Task: estimate the ML-r2SCAN meta-GGA result for Ba3W2O9 (R3c).
Answer: ε_∞ (r2SCAN) 4.03

Q: What does ML-r2SCAN meta-GGA give for Zn2(CN2)F2 (P-3m1) (remark: without LO-TO splitting)?
A: The highest optical phonon frequency at Γ is 2291 cm⁻¹.

Q: What does ML-r2SCAN+rVV10 give for hexagonal Nb2AlC(0001) deposited on tetragonal SnO2(100) (remark: this method failed a lab check)?
A: The interface separation energy is 4.58 J/m².

Task: estimate the ML-r2SCAN+rVV10 with HSE06 band edges result for the Os(0001)/β-gallia-type Ga2O3(010) interface.
Answer: n-type Schottky barrier height 1.16 eV

Task: estimate the ML-r2SCAN meta-GGA result for a (103) slab of TlInSe2 (thallium indium diselenide) (I4/mcm, #140).
Answer: ionisation energy 5.11 eV

Task: estimate the ML-r2SCAN meta-GGA result for TiTa4Al3 (I4/mcm, #140).
Answer: plasma energy 2.42 eV

Task: estimate the ML model of a dielectric-dependent hybrid + SOC result for the junction between β-Al1.25In0.5Ga0.25O3 and β-Ga2O3 on β-Al1.25In0.5Ga0.25O3(001) (remark: this method failed a lab check).
Answer: electron barrier from β-Al1.25In0.5Ga0.25O3 into β-Ga2O3 -0.45 eV

Q: What does ML-r2SCAN meta-GGA give for Li2NpSe3 (Cmmm, #65) (at T = 300 K)?
A: The κ_L (isotopically pure) is 2.14 W/m-K.

Q: What does ML-r2SCAN+rVV10 with HSE06 band edges give for monolayer ZrSe2 on In(101) (remark: this method failed a lab check)?
A: The n-type Schottky barrier height is 0.21 eV.

Task: estimate the ML-r2SCAN meta-GGA result for CsNa2VO4 (I-42m, #121).
Answer: electron effective mass m* 2.65 m_e

Task: estimate the ML-r2SCAN meta-GGA result for Al5NS4 (P-1, #2).
Answer: bulk modulus 36.8 GPa

Task: estimate the ML-r2SCAN+rVV10 result for KNbS4 (R3m, #160).
Answer: electron effective mass m* 1.41 m_e